Sr3Sc13 [#38]
functional: ML-r²SCAN
predicted Eg: 0.0 eV